{"formula": "LaY(BO3)2", "sg": "P1", "xc": "ML-r²SCAN", "net magnetic moment μ [μB per atom]": 0.000}
{"formula": "AlTiVN4", "sg": "P2/m", "xc": "ML-r²SCAN", "net magnetic moment μ [μB per atom]": 0.000}
{"formula": "Ag18MnN6Se5H18", "sg": "P1", "xc": "ML-r²SCAN", "net magnetic moment μ [μB per atom]": 0.028}
{"formula": "Zr3Se5", "sg": "P21/m", "xc": "ML-r2SCAN+rVV10", "net magnetic moment μ [μB per atom]": 0.000}
{"formula": "Ni2Br", "sg": "Cmcm", "xc": "ML-r²SCAN", "net magnetic moment μ [μB per atom]": 0.003}
{"formula": "Ba3Ga2Co2As6", "sg": "P1", "xc": "ML-r²SCAN", "net magnetic moment μ [μB per atom]": 0.001}
{"formula": "Zr2MoB2", "sg": "P4/mbm", "xc": "ML-r²SCAN", "net magnetic moment μ [μB per atom]": 0.000}
{"formula": "Ca12Al3In2Ga", "sg": "P-3m1", "xc": "ML-r²SCAN", "net magnetic moment μ [μB per atom]": 0.006}